Properties predicted by machine learning (not first-principles results)

Task: estimate the ML-r²SCAN result for Hf3Sn5 (Pnna).
Answer: Pugh ratio (K/G) 2.06

Q: What does ML-r²SCAN give for Y2Ru3GaIn4 (P-4m2)?
A: The Pugh ratio (K/G) is 5.36.

Task: estimate the ML-r²SCAN result for SrGaNiAgRh (P63/mmc).
Answer: Pugh ratio (K/G) 2.65

Q: What does ML-r²SCAN give for Cu2AuIn (P4/mmm)?
A: The Pugh ratio (K/G) is 4.55.

Task: estimate the ML-r²SCAN result for Ca2Ir4PSi3 (P-4m2).
Answer: Pugh ratio (K/G) 2.78

Task: estimate the ML-r²SCAN result for Dy5Mn2In4 (Pbam).
Answer: Pugh ratio (K/G) 1.60

Q: What does ML-r²SCAN give for La3AsN (Pm-3m)?
A: The Pugh ratio (K/G) is 1.95.

Q: What does ML-r²SCAN give for Ti3TaRh12 (P4/mmm)?
A: The Pugh ratio (K/G) is 1.80.

Task: estimate the ML-r²SCAN result for Sr2BeNiSb4Pt3 (P-4m2).
Answer: Pugh ratio (K/G) 3.32

Q: What does ML-r²SCAN give for Rh3In3Ga (R-3m)?
A: The Pugh ratio (K/G) is 2.84.

Q: What does ML-r²SCAN give for Rb4Ta9Nb3O32 (Cm)?
A: The Pugh ratio (K/G) is 2.11.

Task: estimate the ML-r²SCAN result for MoIrGe (P-6m2).
Answer: Pugh ratio (K/G) 2.49

Q: What does ML-r²SCAN give for Mg4Rh2GaP (P-6m2)?
A: The Pugh ratio (K/G) is 2.01.

Task: estimate the ML-r²SCAN result for LuB3O6 (I-4m2).
Answer: Pugh ratio (K/G) 2.14

Task: estimate the ML-r²SCAN+U result for Sr3Mg2Fe(CO3)6 (Cc).
Answer: Pugh ratio (K/G) 2.40

Q: What does ML-r²SCAN give for Y3PdIr2Sn3 (P4/mmm)?
A: The Pugh ratio (K/G) is 2.25.

Task: estimate the ML-r²SCAN+rVV10 result for Y4ZrBi5 (I4/m).
Answer: Pugh ratio (K/G) 1.76

Q: What does ML-r²SCAN+rVV10 give for YAuSe (P4/nmm)?
A: The Pugh ratio (K/G) is 3.72.

Q: What does ML-r²SCAN+rVV10 give for BaCaN (F-43m)?
A: The Pugh ratio (K/G) is 3.36.

Q: What does ML-r²SCAN+rVV10 give for C5H11MgPO7Se (P21)?
A: The Pugh ratio (K/G) is 2.00.

Task: estimate the ML-r²SCAN+rVV10 result for C12H12CdCl10O2 (P2_1/c).
Answer: Pugh ratio (K/G) 2.22

Task: estimate the ML-r²SCAN result for CaY4Pt5 (P4/mmm).
Answer: Pugh ratio (K/G) 2.69

Q: What does ML-r²SCAN give for RbLa3YZn2In4 (Pm)?
A: The Pugh ratio (K/G) is 1.80.

Q: What does ML-r²SCAN give for Be3Al3Zn4Rh7 (P-1)?
A: The Pugh ratio (K/G) is 2.21.

Task: estimate the ML-r²SCAN result for Ag3K2Se2 (R-3m).
Answer: Pugh ratio (K/G) 2.66

Task: estimate the ML-r²SCAN result for Sr2Ca17 (R-3m).
Answer: Pugh ratio (K/G) 2.00

Task: estimate the ML-r²SCAN result for Co2Re4Si10IrOs6Au (P-4m2).
Answer: Pugh ratio (K/G) 2.16

Q: What does ML-r²SCAN give for BaSn2In (Amm2)?
A: The Pugh ratio (K/G) is 2.15.

Task: estimate the ML-r²SCAN result for Zr2Pd3Au (P-3m1).
Answer: Pugh ratio (K/G) 4.69

Q: What does ML-r²SCAN+rVV10 give for Rb2ScTlTe3Se2 (Cmc2_1)?
A: The Pugh ratio (K/G) is 2.00.

Q: What does ML-r²SCAN give for Ca2RuHf6 (P-3m1)?
A: The Pugh ratio (K/G) is 1.91.

Task: estimate the ML-r²SCAN result for NbZn3Ga (P213).
Answer: Pugh ratio (K/G) 1.72